# Neural-network predictions for possibly hypothetical materials

K3TaTe4 [Cmc21] | ML-r2SCAN+rVV10 | net moment: 0.000 μB/atom
LaSeAs [P63/mmc] | ML-r²SCAN | net moment: 0.000 μB/atom
K4ZnCdV4O14 [P42/m] | ML-r2SCAN+U | net moment: 0.000 μB/atom
Sr2NaHgCdV3O12 [Ibca] | ML-r²SCAN | net moment: 0.000 μB/atom
NaMgIrH6 [F-43m] | ML-r²SCAN | net moment: 0.000 μB/atom
Cs6SrBr8 [R-3] | ML-r2SCAN+rVV10 | net moment: 0.000 μB/atom
Ge2Co3I8 [P2_1/m] | ML-r2SCANh | net moment: 0.001 μB/atom
Pb2BiRuO6 [C2] | ML-HSE | net moment: 0.000 μB/atom
MgFe4Ag [F-43m] | ML-r²SCAN | net moment: 1.716 μB/atom
MgScAl2 [Cc] | ML-r2SCAN+rVV10 | net moment: 0.000 μB/atom
KBaMnO4 [Pnma] | ML-r2SCAN+U | net moment: 0.196 μB/atom
Ru24Hf5VSe36 [P-1] | ML-r2SCAN0 | net moment: 0.006 μB/atom